orthorhombic BaHo₂O₄ (space group Pnma, no. 62) was studied in ML-r²SCANh (remark: without LO-TO splitting), where its highest optical phonon frequency at Γ equals 589 cm-1.
monoclinic KHgBr₂Cl (space group P2₁/m, no. 11) was studied in ML-r²SCAN+rVV10 (remark: without LO-TO splitting), where its highest optical phonon frequency at Γ equals 270 cm-1.
Within ML-HSE06, monoclinic LiLa₃Ti₂O₉ (space group P2₁/c, no. 14) (remark: without LO-TO splitting) is found to have a highest optical phonon frequency at Γ of 785 cm-1.
Within ML-r2SCAN, NaScB2O5 (space group P21/c) (remark: without LO-TO splitting) is found to have a highest optical phonon frequency at Γ of 1470 cm-1.